A fitted model's guesses for real and hypothetical materials.

ML-DFT (r2SCAN) run on Ti4Pd3Ni (space group R-3m) finished: spin polarization ratio at the Fermi level = 12 %
ML-DFT (r2SCAN) run on Sn6Mn9S4O2 (space group #162) finished: spin polarization ratio at the Fermi level = -6 %